Surrogate-model predictions

| crystal | functional | remark | work of separation W_sep [J m⁻²] |
|---|---|---|---|
| Ni(001)/AlF₃(101̄0) stack | ML-r2SCAN+rVV10 | this method failed a lab check: a work of adhesion's change between two substrates | 0.31 |
| Al(111)/Ta-terminated Ta₂B(001) stack | ML-r2SCAN+rVV10 | this method has passed no lab check, and failed one on pairs that react | 3.6 |
| Im3̄m Mo(110) on R3̄c Zr₃O(0001) | ML-r2SCAN+rVV10 | - | 4.64 |
| P6₃/mcm Ta₅N₆(0001) on P4₂/nmc HgI₂(001) | ML-r2SCAN+rVV10 | this method failed a lab check: work of separation | 1.95 |